A fitted model's guesses for possibly hypothetical materials:

We ran ML-r2SCAN with hybrid band edges on amorphous Tm₀.₉Ba₀.₁O₁.₄₅/GaN (remark: a learned potential made the glass; this method failed a lab check; 4f levels left out) and found that its electron barrier height is 1.48 eV.

When O₃PY (Immm) is calculated with ML-HSE06 hybrid DFT, the ion-clamped dielectric constant is 3.40.

We ran ML-r2SCAN meta-GGA on the In–B antisite pair in BCInSc₂ (P4/mmm) (charge: 0) and found that its site-exchange energy for two neighboring atoms is 4.38 eV.

When PbSnO₃/NaSbO₃ grown on PbTiO₃(001) is calculated with an ML model of a dielectric-dependent hybrid + SOC (remark: this method failed a lab check), the CBM of NaSbO₃ relative to PbSnO₃ is -1.43 eV.

When lithium bismuth chloride (LiBiCl₄) (I4₁/a) is calculated with ML-r2SCAN+rVV10, the effective mass of electrons is 1.59 m_0.

When an amorphous SiO₂/HfO₂ gate stack with 50% Ac–50% Ce oxide dipole layer is calculated with ML-r2SCAN meta-GGA (remark: a learned potential made the glass; this method failed a lab check; the HfO2 is largely crystalline), the ΔV_T is -0.540 V.

When amorphous Li₀.₇₁Hf₀.₂₉Ox is calculated with ML-r2SCAN+rVV10 (remark: a learned potential made the glass), the Young modulus is 96 GPa.

When sodium lutetium bismuth telluride (Na₃LuBi₂Te₆) (C2/m) is calculated with ML-r2SCAN+rVV10, the G is 21.2 GPa.

When amorphous Hf88Mg12 oxynitride with 30% N is calculated with ML-r2SCAN with HSE06's shift (remark: a learned potential made the glass; this method failed a lab check), the estimated E_g (Tauc) is 3.69 eV.

We ran ML-r2SCAN with HSE06 band edges on the 4H-SiC(0001̄)–Nb₃Pt interface (remark: this method failed a lab check) and found that its φ_Bn is 1.12 eV.

When the (1 2̄ 1) surface plane of C₁₂H₂₃BrO₃ (P1̄) is calculated with ML-r2SCAN meta-GGA, the E_vac − E_VBM is 5.52 eV.

When monolayer SnS2 on Sn(100) is calculated with ML-r2SCAN+rVV10, the unrelaxed work of separation W_sep is 0.45 J/m^2.

We ran ML-r2SCAN meta-GGA on amorphous W–Ti–Co (74 at.% W, 13 at.% Ti and 13 at.% Co) (remark: a learned potential made the glass) and found that its density is 15.94 g/cm³.

When amorphous W–N–H (64 at.% W, 24 at.% N and 12 at.% H) is calculated with ML-r2SCAN meta-GGA (remark: a learned potential made the glass), the density is 15.54 g/cm³.

When the (100) surface of Au4Rh3 (I-43d) is calculated with ML-r2SCAN meta-GGA, the surface energy per unit area is 1.36 J/m^2.

When Na2TaFeO5 (P-31m) is calculated with ML-r2SCAN meta-GGA, the ΔH_f is -2.35 eV atom⁻¹.